Estimates, from a fitted model

For each compound: ML-estimated thermal conductivity λ [W/(cm K)]; ML-estimated atomic volume Ω [Å³]; ML-estimated melting point T_m [K]; ML-estimated hardness [GPa]
Gd6Re5O22 is 0.0406 12.62 1876 9.4
Hg0.96Cd0.04Cl2 is 0.0056 27.6 557 0.357
Ag9Sn2Sb3Pt2Se20 is 0.00298 24.5 871 1.34
orthorhombic VNaS3 (Pnma, no. 62) is 0.0128 21.3 843 1.42
SbS0.94O0.06 is 0.0096 25.2 835 1.16
HoAl2Pd is 0.244 18.49 1614 5.4
Cu3NbS3.91Se0.09 is 0.0377 20.4 1414 3.32
FeSb3S6 is 0.0139 22.2 877 1.45